None of the values below was calculated or measured; each is a machine-learned estimate of what the named method would yield. Some random noise has been added.

In surrogate HSE06, the pair binding energy (neutral charge states, negative if unbound) associated with the nearest-neighbour pair of substitutional Sc on the Zn site and a single Te vacancy in ZnTe is about 0.72 eV.
As for one Hf atom in an interstitial position and a single P atom replacing O in adjacent positions in the rutile SnO2 lattice, the binding energy (neutral pair relative to its separate neutral parts, positive if bound) with surrogate HSE06 comes out at 2.9 eV.
Density functional theory with surrogate HSE06 puts the pair binding energy (energy of the isolated neutral defects minus that of the neutral pair) for the first-neighbour pair formed by an extra Ru atom between lattice sites and an interstitial Li atom in rutile GeO2 at 0.5 eV.
Method: surrogate HSE06; property: binding energy (neutral pair relative to its separate neutral parts, positive if bound); structure: the As_P substitutional defect with Au at a site normally held by Ga as its nearest neighbour in GaP; value: 0.1 eV.
For the nearest-neighbour configuration of interstitial Au and Fe occupying one C site in C, the complex binding energy (sum of the two neutral formation energies minus that of the neutral pair) expected from surrogate HSE06 is about 3.9 eV.
For an empty S lattice site and the Mn adatom side by side in monolayer WS2, the surrogate HSE06 neutral-pair binding energy is 2.67 eV.
With exchange and correlation described by surrogate HSE06, the complex binding energy (sum of the two neutral formation energies minus that of the neutral pair) for a single Zn atom replacing Sr and Si occupying one O site on neighbouring sites in SrTiO3 is 3.1 eV.
For the 1NN complex of a single Cr atom replacing Ga with the Nb-on-In substitution in InGaAs2 (P-4m2), surrogate HSE06 gives the association energy (energy released on pairing, with all species neutral) as 0.5 eV.
Evaluating the neutral-pair binding energy (positive when the pair is more stable than its separate neutral parts) for N substituting for O next to the vanadium-on-Zr substitution in monoclinic ZrO2 with surrogate HSE06 gives about 3.9 eV.
Turning to a complex of substitutional As on the N site and interstitial Mn at nearest-neighbour separation in wurtzite AlN, the surrogate HSE06 defect binding energy (pair and separate parts all uncharged, positive means bound) amounts to about 1.3 eV.
Surrogate HSE06 predicts the pair binding energy (neutral charge states, negative if unbound) for bulk hexagonal BN containing Nb substituting for B and substitutional Ta on the B site as nearest neighbours to be about 2.02 eV.
For the defect binding energy (pair and separate parts all uncharged, positive means bound) for zinc-blende GaP containing Sn occupying one Ga site and the Te_P substitutional defect as nearest neighbours, the surrogate HSE06 value is 0.09 eV.
For the pair binding strength (energy by which the neutral pair lies below its separate neutral constituents) of the Si-on-N substitution in the first coordination shell of one Ta atom in place of a host B atom in bulk hexagonal BN, surrogate HSE06 yields 5.0 eV.
The surrogate HSE06 prediction for the neutral complex binding energy of monolayer WS2 containing F on the S sublattice and a single S adatom as nearest neighbours is about 2.7 eV.
For a single Sc interstitial and interstitial Cr on neighbouring sites in SnO2, we find the surrogate HSE06 defect-pair binding energy (all species neutral, positive for attraction) to be about 0.2 eV.
The surrogate HSE06 result for the defect-pair binding energy of the nearest-neighbour configuration of the Mg-on-Ga substitution and the Ag-on-Ga substitution in GaP (remark: all defects neutral) is 0.3 eV.
